According to ML-r2SCAN+rVV10 with HSE06 band edges, Se on Cd's site in CaCdSe2 [I-42d] (remark: further charges may be stable) has a transition level below conduction band (0/-1) of 0.83 eV.
At the ML-r2SCAN with HSE06 band edges level, magnesium at the indium position in In₂GeSe [I4̄2d, tetragonal] (remark: further charges may be stable) shows a transition level below conduction band (0/-1) of 0.31 eV.
According to ML-DD-RSH-CAM, Li on Ca's site in CaAl4O7 [C2/c] (remark: further charges may be stable) has a transition level below conduction band (0/-1) of 5.63 eV.
According to ML-DFT-HSE06, magnesium at the yttrium position in BaY₄Si₅O₁₇ [P2₁/m, monoclinic] (remark: further charges may be stable) has a transition level below conduction band (0/-1) of 5.48 eV.
According to ML-r2SCAN with HSE06 band edges, chlorine at the oxygen position in Ag₂SO₃ [P2₁/c, monoclinic] (remark: further charges may be stable) has a transition level below conduction band (0/-1) of 1.57 eV.
At the ML-DFT-HSE06 level, a native lanthanum interstitial in LaSc₁₄InO₂₄ [P2₁/m, monoclinic] (remark: further charges may be stable) shows a transition level below conduction band (0/-1) of 0.50 eV.
According to ML-r2SCAN with HSE06 band edges, lead at the tin position in CaCdSnO₄ [Imma, orthorhombic] (remark: further charges may be stable) has a transition level below conduction band (0/-1) of 0.01 eV.
According to ML-DFT-HSE06, Si on Mo's site in MoSeS [P63mc] (remark: further charges may be stable) has a transition level below conduction band (0/-1) of 0.76 eV.
At the ML-r2SCAN with HSE06 band edges level, fluorine at the selenium position in FeSbSe [P2₁/c, monoclinic] (remark: further charges may be stable) shows a transition level below conduction band (0/-1) of 0.29 eV.
At the ML-r2SCAN with HSE06 band edges level, Mg on Ga's site in Ga2SiSe [I-42d] (remark: further charges may be stable) shows a transition level below conduction band (0/-1) of 1.22 eV.
At the ML-r2SCAN with HSE06 band edges level, zinc at the phosphorus position in SrAgP [P6₃/mmc, hexagonal] (remark: further charges may be stable) shows a transition level below conduction band (0/-1) of 0.69 eV.
According to ML-DFT-HSE06, Sc on C's site in C2H11N9O8 [Cc] (remark: further charges may be stable) has a transition level below conduction band (0/-1) of 2.84 eV.
According to ML-DFT-HSE06, lanthanum at the zinc position in Cd₂ZnSe₂S [Cmc2₁, orthorhombic] (remark: further charges may be stable) has a transition level below conduction band (0/-1) of 0.01 eV.
According to ML-r2SCAN+rVV10 with HSE06 band edges, cobalt at the magnesium position in MgCdZn₂Se₄ [I4̄2m, tetragonal] (remark: further charges may be stable) has a transition level below conduction band (0/-1) of 0.01 eV.
According to ML-DFT-HSE06, platinum at the gallium position in Ga₅P₃Se₃ [Pmm2, orthorhombic] (remark: further charges may be stable) has a transition level below conduction band (0/-1) of 1.06 eV.
At the ML-r2SCAN+rVV10 with HSE06 band edges level, scandium at the zirconium position in ZrS₂ [R3̄m, rhombohedral] (remark: further charges may be stable) shows a transition level below conduction band (0/-1) of 1.60 eV.